# Estimates from a network trained on simulations for materials that may not exist (not calculations)

compound  method  remark  predicted Tauc optical gap [eV]
amorphous Sr82Si13Zr5 oxide  ML-r2SCAN with HSE06's shift  a learned potential made the glass; this method failed a lab check  4.33